Surrogate-model predictions

ML-predicted HSE06 predicts that the In_Zn-N_Te complex in cubic ZnTe has a binding energy (positive if they attract) (between neutral defects) of 2.85 eV.
ML-predicted HSE06 gives a W_Ga substitution beside a C_O substitution in β-Ga2O3 (remark: shallow levels aren't counted) a ε(+7/+6) above the valence band maximum of 1.09 eV.
ML-predicted HSE06 gives Br migration by the interstitial mechanism in La2O3 (P-3m1) (hexagonal, charge +3) an energy barrier for diffusion (excluding formation) of 1.62 eV.
estimated HSE06 gives Ba at a Zr site next to a Cd_Zr substitution in m-ZrO2 (remark: shallow levels aren't counted) a 0/-1 level, VBM-referenced of 1.16 eV.
estimated HSE06 gives Nb on the Hf site beside substitutional Lu on the Hf sublattice in polar orthorhombic HfO2 (Pca21) a binding energy (positive if they attract) (Fermi level at mid-gap) of 0.27 eV.
ML-estimated r2SCAN predicts that vacancy-mediated Y diffusion in Ru (P63/mmc) (hcp, on Ru's site, paired with a vacancy of Ru) has a kinetic barrier to long-range diffusion of 2.64 eV.
ML-HSE06 predicts that a cobalt interstitial paired with a Li_i interstitial in silicon (remark: shallow levels aren't counted) has a +2/+1 charge-state transition energy above the VBM of 0.68 eV.
ML-r2SCAN predicts that vacancy-mediated Ga_O (V_O partner) [+1] in quartz-type GeO2 has a migration barrier of 3.09 eV.
ML-predicted HSE06 gives the Cd_Ga-Ta_Ga complex in wurtzite GaN (remark: shallow levels aren't counted) a +1/0 charge-state transition energy above the VBM of 2.94 eV.
ML-predicted HSE06 gives H at an interstitial site next to K at a site normally held by Cu in cuprite Cu2O (remark: shallow levels aren't counted) a location of ε(0/-1) above the valence band edge of 1.56 eV.
ML-predicted HSE06 gives Cd in place of one Al atom paired with a V_Al vacancy in θ-Al2O3 a neutral complex dissociation energy of 0.77 eV.
estimated HSE06 predicts that one Y atom in place of a host Ga atom as a nearest neighbour of an interstitial Mn atom in CuAu-I ordered InGaAs2 (P-4m2) (an ordered alloy) has a pair binding energy for a Fermi level at the conduction band's bottom of 0.19 eV.